compound & functional & result \\
\hline
monoclinic BiVO$_4$ (010) covered by Ba$_2$NF (0001), coincidence cell 3 & ML-r2SCAN+rVV10 with HSE06 band edges & valence band discontinuity ΔE$_v$ (positive if higher in Ba$_2$NF) 2.6 eV \\
NaBr (100) covered by AgAlO$_2$ (10$\bar{1}$0) & ML-r2SCAN+rVV10 with HSE06 band edges & valence band discontinuity ΔE$_v$ (positive if higher in AgAlO$_2$) 0.4 eV \\